Surrogate-model predictions

| Formula | Symmetry | Case | Method | Remark | Result |
|---|---|---|---|---|---|
| crystalline InGaZnO4, with Ga and Zn ordered in rows | - | Nb on Zn's site next to interstitial Li | ML-estimated HSE06 | shallow levels aren't counted | transition level above valence band (+4/+3) 1.84 eV |
| zinc-blende GaAs | F-43m | F on As's site next to interstitial C | surrogate HSE06 | shallow levels aren't counted | location of ε(+2/+1) above the valence band edge 0.25 eV |
| α-quartz SiO2 | P3221 | extra N atom between lattice sites adjacent to an interstitial Na atom | surrogate HSE06 | shallow levels aren't counted | transition level for +1/0 relative to the VBM 2.59 eV |
| rutile (TiO2) | - | sodium at a titanium site paired with the titanium vacancy | ML-HSE06 | shallow levels aren't counted | -5/-7 level relative to the VBM 1.33 eV |
| monoclinic ZrO2 | - | In-on-Zr substitution immediately neighbouring an extra Cr atom between lattice sites | ML-HSE06 | shallow levels aren't counted | location of ε(+1/0) above the valence band edge 2.97 eV |
| wurtzite ZnO | P63mc | In_Zn-Nb_Zn complex | ML-predicted HSE06 | shallow levels aren't counted | energy of the +4/+3 transition above the valence band top 1.1 eV |
| sapphire (Al2O3) | - | V_O vacancy beside a Ba_Al substitution | ML-estimated HSE06 | shallow levels aren't counted | (-1/-2) level measured from the valence band maximum 7.86 eV |
| bixbyite Y2O3 | - | Cl occupying one O site in the first coordination shell of W on the Y sublattice | surrogate HSE06 | shallow levels aren't counted | energy of the +4/+3 transition above the valence band top 2.01 eV |